Estimated by a model fitted to DFT

ML-estimated r2SCAN+rVV10 run on LaSeF(101̄4) [P6₃/mmc] covered by TiAlN₂(001) [P4/mmm] [rock salt (100)] (remark: this method failed a lab check: work of separation) finished: work of separation = 1.21 J m-2
ML-estimated r2SCAN+rVV10 run on ZrO₂(100) [P4₂/nmc] covered by HfSiS(001) [P4/nmm] (remark: this method failed a lab check: work of separation) finished: work of separation = 0.8 J m-2
ML-estimated r2SCAN+rVV10 run on Si₂N₂O(010) [Cmc2₁] covered by ZrH₂(101) [I4/mmm] (remark: this method failed a lab check: work of separation) finished: work of separation = 1.94 J m-2
ML-estimated r2SCAN+rVV10 run on BaTiO₃(100) [P4mm] covered by ScSb(100) [Fm3̄m] (remark: this method failed a lab check: work of separation) finished: work of separation = 1.58 J m-2
ML-estimated r2SCAN+rVV10 run on I41/amd Mo2N(001) on P-6m2 WC(11-20) finished: work of separation = 3.99 J m-2
ML-estimated r2SCAN+rVV10 run on SrS(100) [Fm3̄m] covered by YbSi₂(112̄0) [P6/mmm] (remark: this method failed a lab check: work of separation) finished: work of separation = 0.76 J m-2
ML-estimated r2SCAN+rVV10 run on Ba₃V₂O₈(011̄2) [R3̄m] covered by Pt₃Si(101̄) [C2/m] (remark: this method failed a lab check: work of separation) finished: work of separation = 1.27 J m-2
ML-estimated r2SCAN+rVV10 run on Ru₂B₃(101̄1) [P6₃/mmc] covered by LaZn(100) [Pm3̄m] finished: work of separation = 3.27 J m-2
ML-estimated r2SCAN+rVV10 run on Co(101̄0) [P6₃/mmc] covered by Hf₅Ge₃(101̄1) [P6₃/mcm] finished: work of separation = 4 J m-2
ML-estimated r2SCAN+rVV10 run on SiO₂(001) [P4₁2₁2] covered by Zr₂Se(110) [Pnnm] (remark: this method failed a lab check: work of separation) finished: work of separation = 2.74 J m-2
ML-estimated r2SCAN+rVV10 run on NiSb(0001) [P6₃/mmc] covered by HfC(100) [Fm3̄m] finished: work of separation = 3.04 J m-2
ML-estimated r2SCAN+rVV10 run on InAs(100) [F4̄3m] covered by Au(111) [Fm3̄m] (remark: this method failed a lab check: work of separation) finished: work of separation = 1.25 J m-2
ML-estimated r2SCAN+rVV10 run on YGe(001) [Cmcm] covered by Nb(100) [Im3̄m] finished: work of separation = 2.47 J m-2
ML-estimated r2SCAN+rVV10 run on TiGa₃(112) [I4/mmm] covered by Ti₅Te₄(110) [I4/m] finished: work of separation = 1.28 J m-2
ML-estimated r2SCAN+rVV10 run on Pm-3m ZrRh3(111) on Pm-3m LaMg(100) finished: work of separation = 3.3 J m-2
ML-estimated r2SCAN+rVV10 run on Pnma CsPbBr3(010) on I-42m Cu2CdSnTe4(101) finished: work of separation = 0.41 J m-2
ML-estimated r2SCAN+rVV10 run on WSi₂(110) [I4/mmm] covered by CuAu₃(110) [Pm3̄m] finished: work of separation = 2.96 J m-2
ML-estimated r2SCAN+rVV10 run on Pt(001) in contact with V-terminated VB₂(0001) (aluminium diboride structure) (remark: this method has passed no lab check, and failed one on pairs that react) finished: work of separation = 6.24 J m-2
ML-estimated r2SCAN+rVV10 run on SiO₂(110) [I4̄2d] covered by TiGe₂(111) [Fddd] (remark: this method failed a lab check: work of separation) finished: work of separation = 1.43 J m-2
ML-estimated r2SCAN+rVV10 run on P-6m2 MoC(11-20) on I41/amd YSi2(101) finished: work of separation = 2.92 J m-2
ML-estimated r2SCAN+rVV10 run on Cmcm ScGe(111) on Fm-3m NiO(100) (remark: this method failed a lab check: work of separation) finished: work of separation = 1.09 J m-2
ML-estimated r2SCAN+rVV10 run on Fd-3m Si(110) on Fm-3m BaF2(110) finished: work of separation = 0.45 J m-2
ML-estimated r2SCAN+rVV10 run on Fm-3m KH(100) on R-3c Al2O3(0001) finished: work of separation = 1.51 J m-2
ML-estimated r2SCAN+rVV10 run on WSi₂(110) [I4/mmm] covered by ScPd₃(110) [Pm3̄m] finished: work of separation = 3.89 J m-2
ML-estimated r2SCAN+rVV10 run on Hf(0001) in contact with Ti-terminated Ti₂SC(0001) (211 MAX structure) (remark: this method has passed no lab check, and failed one on pairs that react) finished: work of separation = 3.87 J m-2
ML-estimated r2SCAN+rVV10 run on CoCr₂O₄(110) [Fd3̄m] covered by Rb₂Se(110) [Fm3̄m] finished: work of separation = 1.24 J m-2
ML-estimated r2SCAN+rVV10 run on AgMg(110) in contact with La₂O₃(0001) (A-type sesquioxide structure) (remark: this method failed a lab check: a work of adhesion's change between two substrates) finished: work of separation = 1.01 J m-2
ML-estimated r2SCAN+rVV10 run on LaPt₂(110) [Fd3̄m] covered by Ta₃S₂(010) [Aem2] finished: work of separation = 1.7 J m-2
ML-estimated r2SCAN+rVV10 run on Ag(111) [Fm3̄m] covered by LaPd₃(111) [Pm3̄m] finished: work of separation = 2.37 J m-2
ML-estimated r2SCAN+rVV10 run on IrGe(001) [Pnma] covered by Ca(100) [Fm3̄m] finished: work of separation = 2.85 J m-2
ML-estimated r2SCAN+rVV10 run on TiGe₂(010) [Fddd] covered by Bi(0001) [R3̄m] finished: work of separation = 0.74 J m-2
ML-estimated r2SCAN+rVV10 run on GaP(100) [F4̄3m] covered by HoHg(100) [Pm3̄m] (remark: this method failed a lab check: work of separation) finished: work of separation = 3.25 J m-2